# Approximate values from a learned model for materials that may not exist (not simulated directly)

We ran ML-r2SCAN+rVV10 on Ni (001) on TaN-terminated Ta2N (10−11) (remark: this method failed a lab check) and found that its work of interfacial separation per unit area is 3.6 J m⁻².